A fitted model's guesses for known or invented materials:

We ran ML-r²SCAN on tetragonal P2Si3Ta9Tc6 (space group I4/mmm) and found that its plasma frequency is 3.09 eV. When BaFe12B6 (space group R-3m) is calculated with ML-r²SCAN, the plasma frequency is 2.76 eV. We ran ML-r²SCAN on trigonal Ba2Mg3Rh (space group P-3m1) and found that its plasma frequency is 2.76 eV. We ran ML-r²SCAN on Ba2YbNi4Se8 (space group Cmmm) and found that its plasma frequency is 1.51 eV. When NaGe3Te4 (space group Cmmm) is calculated with ML-r2SCAN+rVV10, the plasma frequency is 3.64 eV. When rhombohedral AlCa2Ga8In (space group R3m) is calculated with ML-r²SCAN, the plasma frequency is 5.21 eV. We ran ML-r²SCAN on Y2Co3Ga9 (space group Cmcm) and found that its plasma frequency is 2.87 eV. When rhombohedral Ba3Ga3MgO8 (space group R-3m) is calculated with ML-r2SCAN+rVV10, the plasma frequency is 1.90 eV.